Properties predicted by machine learning.

Within ML-r²SCAN+rVV10, the ScCs3F6 (212) surface (No. 128) is found to have an ionization energy of 6.50 eV.

Within ML-r²SCAN+D4, the (110) surface of MoO2I2 (I4/m) is found to have an ionization energy of 5.91 eV.

the NiMgGeO4 (100) surface (No. 62) was studied in ML-r²SCAN+U, where its ionization energy equals 5.72 eV.

Within ML-r²SCAN+rVV10, the (01-2) surface of HfCd2Pb2Se8S (P-1) is found to have an ionization energy of 5.08 eV.

the MgBi2F12 (0001) surface (No. 148) was studied in ML-r²SCAN+rVV10, where its ionization energy equals 10.27 eV.

The (10-1) surface of LiScTe2 (P2/m) was studied in ML-r²SCAN+rVV10, where its ionization energy equals 5.02 eV.

The (10-1) surface of Sr7Si8O22(O2) (Pm) was studied in ML-r²SCAN, where its ionization energy equals 5.49 eV.

the FeCuCa2O3S (102) surface (No. 129) was studied in ML-r²SCAN, where its ionization energy equals 3.41 eV.

The (120) surface of TiO(NO3)2 (Fdd2) was studied in ML-r²SCAN+U+rVV10, where its ionization energy equals 8.52 eV.

Within ML-r²SCAN+U, the Ni3GeO4 (201) surface (No. 65) is found to have an ionization energy of 4.55 eV.

Within ML-r²SCAN, the BiY3O6 (111) surface (No. 73) is found to have an ionization energy of 4.99 eV.

the ilmenite-type CoMnO3 (0001) surface was studied in ML-r²SCAN+U, where its ionization energy equals 5.13 eV.

the V8Ti3CrO28 (01-12) surface (No. 148) was studied in ML-r²SCAN, where its ionization energy equals 8.10 eV.

Within ML-r²SCAN+rVV10, the RbCrC3N3 (100) surface (No. 225) is found to have an ionization energy of 4.41 eV.

Within ML-r²SCAN, the MnSiN2 (110) surface (No. 122) is found to have an ionization energy of 4.76 eV.

the CrCaAs2O7 (010) surface (No. 4) was studied in ML-r²SCAN+U, where its ionization energy equals 5.38 eV.